Estimates, from a fitted model

ML-estimated thermal conductivity [W/(m K)]:
Ge0.07Si0.93 (Fd-3m) 45.2
MnTe₂As 2.10
Zn₂InP₂ 3.28
MgH₄SO₆ (C2/c, #15) 1.84
Bi₂₀Hf₃Te₂₁ 0.60
Mg₃DyK₃Sb₄ 1.62
HoAg4BiS2O11 0.64
Li₀.₉Na₀.₁F 6.2
Mo₂Nb₃YbNa₂O₁₆ 2.29
K₅CsTe₃ 1.29
NiSbSc0.4Ti0.6 5.2
La5Tl3 1.27
LiY₀.₄₄Lu₀.₅₆F₄ 4.15
BaMgSiO4 2.15
KGaW₂O₈ 2.70
Bi₅ZnLa₃ 7.6
In₆Ba₇B₄Se₂₂ 0.66
Mg₁.₅Lu₀.₀₀₁Mo₀.₄₉₉O₄ 3.25
MnAsS₃ 2.80
Ba6TeS5 2.73
BiNiK 5.0
Eu₂HgSe₃ 0.87
Re₂CuIn₂S₂O₁₄ 2.97
SnGaTe₃ 0.74
Cs₆V₂SiAg₂S₁₁ 0.475
Ag₃Ge₂S₂ (R3̄m, #166) 0.67
Ba8Sn3Ge (Fm-3m) 0.50
Ge₃H₅BrN₂O₂ 1.40
BaGa2Ge0.97Sn0.03S6 0.93
SmCoN3 (Pbcm) 6.7
GaSe₀.₆₂Te₀.₃₈ (P6̄m2, #187) 8.3
PtFe₂Cr 21.7